Estimated by a model fitted to DFT

With ML-r2SCAN+rVV10, we obtain for I41/amd YSi2(001) on Fm-3m Co2MnSi(211) an interfacial work of separation of 3.5 J/m^2.
Calculations on Ti(0001) in contact with TiC(001) with ML-r2SCAN+rVV10 (remark: this method has passed no lab check, and failed one on pairs that react) yield an interfacial work of separation of 3.9 J/m^2.